Surrogate-model predictions

Within surrogate DFT-HSE06, the (Sn(Hf) + Fe(i)) complex in monoclinic HfO2 (remark: shallow levels aren't counted) is found to have a (-2/0) transition level above the valence band of 4.46 eV.